RbNaFrSb [P2_1/m, monoclinic] | ML-r²SCAN+rVV10 | electron effective mass m_n* (density of states) 0.150 m_e
Si6H4Br2O [Cc, monoclinic] | ML-r²SCAN+rVV10 | electron effective mass m_n* (density of states) 2.00 m_e
BiGaO2(CO3) [P-1, triclinic] | ML-r²SCAN+rVV10 | electron effective mass m_n* (density of states) 1.90 m_e
K3Sr2PaTe6 [C2/m] | ML-r²SCAN+rVV10 | electron effective mass m_n* (density of states) 23.8 m_e
LaMgW2O6 [P1] | ML-r²SCAN+U | electron effective mass m_n* (density of states) 6.7 m_e
C15H13BrN2O3 [P-1] | ML-r²SCAN+rVV10 | electron effective mass m_n* (density of states) 7.4 m_e
Mo3S4Se2 [P3m1, trigonal] | ML-r²SCAN+rVV10 | electron effective mass m_n* (density of states) 1.77 m_e
ordered Sr1.5Ca0.5BiSbO6 [P2_1/c, monoclinic] | ML-DFT-r2SCAN | electron effective mass m_n* (density of states) 0.72 m_e
RaSr2La2F16 [R3, rhombohedral] | ML-DFT-r2SCAN | electron effective mass m_n* (density of states) 19.7 m_e
ordered Sr0.25Ca0.75Ga2Se3S [R-3, rhombohedral] | ML-DFT-r2SCAN | electron effective mass m_n* (density of states) 0.33 m_e
Ga3Fe3Re2O16 [P2_1/c, monoclinic] | ML-DFT-r2SCAN | electron effective mass m_n* (density of states) 6.1 m_e
Si12H10Cu4O3 [P-1, triclinic] | ML-r²SCAN+rVV10 | electron effective mass m_n* (density of states) 2.12 m_e
CaFe12O19 [P6_3/mmc, hexagonal] | ML-r²SCAN+U | electron effective mass m_n* (density of states) 3.2 m_e
RaLa2Al2O7 [P4_2/mnm, tetragonal] | ML-DFT-r2SCAN | electron effective mass m_n* (density of states) 0.81 m_e
As10H10S8 [P-1] | ML-r²SCAN+rVV10 | electron effective mass m_n* (density of states) 1.94 m_e
La3ScO4Br4 [P4mm, tetragonal] | ML-DFT-r2SCAN | electron effective mass m_n* (density of states) 2.65 m_e
BaNb2O3(PO4)2 [Cm] | ML-DFT-r2SCAN | electron effective mass m_n* (density of states) 3.9 m_e
Ca3Ga2Ge3S12 [Ia-3d, cubic] | ML-DFT-r2SCAN | electron effective mass m_n* (density of states) 0.40 m_e
BiMoO4Cl [C2/m] | ML-DFT-r2SCAN | electron effective mass m_n* (density of states) 3.3 m_e
CuHfTeO6 [P-31c] | ML-DFT-HSE06 | electron effective mass m_n* (density of states) 3.2 m_e
In5Mo4O16 [P1, triclinic] | ML-r²SCAN+U | electron effective mass m_n* (density of states) 2.13 m_e
K2SrVB5O12 [P21] | ML-DFT-r2SCAN | electron effective mass m_n* (density of states) 21.2 m_e
K2Ag2GeS4 [P2/c, monoclinic] | ML-DFT-r2SCAN | electron effective mass m_n* (density of states) 0.34 m_e
La2I4BrClO16 [C2/m] | ML-DFT-r2SCAN | electron effective mass m_n* (density of states) 2.8 m_e